Machine-learning estimates for known or invented materials (not calculations)

Li7SbO6 [#44] by ML-r2SCAN+U → F_vib(1000 K) -152 meV/atom
U2K2SiSe6 [#12] by ML-r2SCAN+rVV10 → saturation magnetic polarisation Js 0.18 T
Re4Nb2HgSe8 [#2] by ML-HSE06 → D_calc 8.7 g/cc
Pd(111)/B-terminated ReB2(0001) by ML-r2SCAN+rVV10 (remark: this method failed a lab check) → work of adhesion (capped at twice the metal surface energy) 3.4 J m⁻²